Surrogate-model predictions

- 2H-WSe2, cobalt-iron pair (Co_i–Fe_i): ML-HSE06 binding energy of the complex for (Co_i-Fe_i)^0 from Co_i^0 + Fe_i^0 (isolated defects minus complex) 0.26 eV
- cubic ZnS, calcium-tin pair (Ca_Zn–Sn_Zn): surrogate HSE06 binding energy of the complex for (Ca_Zn-Sn_Zn)^+2 from Ca_Zn^0 + Sn_Zn^+2 (isolated defects minus complex) 0.13 eV
- wurtzite GaN [P63mc], Cl on N's site next to interstitial Fe: estimated HSE06 binding energy of the complex for (Cl_N-Fe_i)^+2 from Cl_N^+2 + Fe_i^0 (isolated defects minus complex) 0.1 eV
- HfO2 [Pca21], niobium-vacancy pair (Nb_Hf–V_Hf): ML-HSE06 binding energy of the complex for neutral pair from neutral constituents (isolated defects minus complex) 2.8 eV
- corundum (Al2O3), gallium-chromium pair (Ga_Al–Cr_i): ML-predicted HSE06 binding energy of the complex for (Ga_Al-Cr_i)^+3 from Ga_Al^0 + Cr_i^+3 (isolated defects minus complex) 0.11 eV
- alpha-quartz SiO2 [P3221], arsenic-tellurium pair (As_Si–Te_O): ML-estimated HSE06 binding energy of the complex for neutral pair from neutral constituents (isolated defects minus complex) 1.45 eV
- 4H-SiC [P63mc], vacancy of C next to interstitial Cr: ML-estimated HSE06 binding energy of the complex for EF = Ev + Eg/2 (isolated defects minus complex) 2.64 eV
- h-BN, magnesium-antimony pair (Mg_B–Sb_B): ML-estimated HSE06 binding energy of the complex for (Mg_B-Sb_B)^+2 from Mg_B^0 + Sb_B^+2 (isolated defects minus complex) 1.13 eV
- hexagonal La2O3, lithium-nitrogen pair (Li_La–N_O): ML-predicted HSE06 binding energy of the complex for (Li_La-N_O)^-3 from Li_La^-2 + N_O^-1 (isolated defects minus complex) -0.35 eV
- zinc-blende GaAs, barium-copper pair (Ba_Ga–Cu_Ga): ML-HSE06 binding energy of the complex for neutral pair from neutral constituents (isolated defects minus complex) 0.74 eV
- zinc-blende SiGe [F-43m], Sb on Ge's site next to interstitial Ni, an ordered alloy: ML-HSE06 binding energy of the complex for p-type limit, EF = Ev (isolated defects minus complex) -0.09 eV
- zircon-type HfSiO4, copper-silicon pair (Cu_Si–Si_Hf): ML-HSE06 binding energy of the complex for neutral pair from neutral constituents (isolated defects minus complex) 1.27 eV
- diamond cubic Si [Fd-3m], Br on Si's site next to Ge on Si's site: ML-predicted HSE06 binding energy of the complex for neutral pair from neutral constituents (isolated defects minus complex) 0.15 eV
- 2H-WS2 [P63/mmc], chlorine-sodium pair (Cl_S–Na_W): surrogate HSE06 binding energy of the complex for (Cl_S-Na_W)^0 from Cl_S^+1 + Na_W^-1 (isolated defects minus complex) 1.58 eV
- wurtzite ZnO [P63mc], Fe on Zn's site next to interstitial H: estimated HSE06 binding energy of the complex for (Fe_Zn-H_i)^+1 from Fe_Zn^0 + H_i^+1 (isolated defects minus complex) 0.26 eV
- anatase TiO2 [I41/amd], copper-sodium pair (Cu_i–Na_i): estimated HSE06 binding energy of the complex for Fermi level at the host's own trapped hole's level (isolated defects minus complex) -0.14 eV
- wurtzite AlN [P63mc], C on Al's site next to Sn on Al's site: estimated HSE06 binding energy of the complex for (C_Al-Sn_Al)^+1 from C_Al^0 + Sn_Al^+1 (isolated defects minus complex) 0.64 eV
- zinc-blende GaP, carbon-magnesium pair (C_Ga–Mg_Ga): estimated HSE06 binding energy of the complex for p-type limit, EF = Ev (isolated defects minus complex) 0.61 eV
- tetragonal TiSrO3 [I4/mcm], aluminum-tantalum pair (Al_Ti–Ta_Sr): ML-estimated HSE06 binding energy of the complex for (Al_Ti-Ta_Sr)^+3 from Al_Ti^0 + Ta_Sr^+3 (isolated defects minus complex) 0.13 eV
- zinc-blende CdTe [F-43m], Zn on Cd's site next to interstitial N: estimated HSE06 binding energy of the complex for n-type limit, EF = Ec (isolated defects minus complex) 0.19 eV
- monoclinic ZrO2 [P21/c], lanthanum-tungsten pair (La_Zr–W_Zr): estimated HSE06 binding energy of the complex for (La_Zr-W_Zr)^-1 from La_Zr^-1 + W_Zr^0 (isolated defects minus complex) 0.18 eV
- C [Fd-3m], interstitial Cl next to interstitial Ni: ML-predicted HSE06 binding energy of the complex for EF = Ev + Eg/2 (isolated defects minus complex) 1.61 eV
- molybdenite (MoS2) [P63/mmc], magnesium-phosphorus pair (Mg_Mo–P_S): ML-HSE06 binding energy of the complex for (Mg_Mo-P_S)^0 from Mg_Mo^0 + P_S^-1 + h⁺ (isolated defects minus complex) 1.3 eV
- β-Ga2O3 [C2/m], Mg on Ga's site next to P on Ga's site: estimated HSE06 binding energy of the complex for neutral pair from neutral constituents (isolated defects minus complex) 3.41 eV